formula	symmetry	method	plasmonic figure of merit −ε′/ε″ at 633 nm
hexagonal Pt3Zr7	P6_3mc, hexagonal	ML-r2SCAN meta-GGA	0.17
triclinic Sn2Pt2Ag	P-1, triclinic	ML-r2SCAN meta-GGA	0.23